Machine-learning estimates, not calculations

Calculations on As at an O site paired with a La_Hf substitution in monoclinic HfO2 in P21/c with estimated HSE06 yield a fixed-charge binding energy (q = +2) of 1.31 eV.

With surrogate HSE06, we obtain for the Fe interstitial directly beside the H_i defect in diamond cubic Si in Fd-3m a complex binding energy for total charge 0 of 1.53 eV.